Within ML-r²SCAN, Ni2InS3 (Pc) is found to have a ΔH_f of -0.5 eV/atom.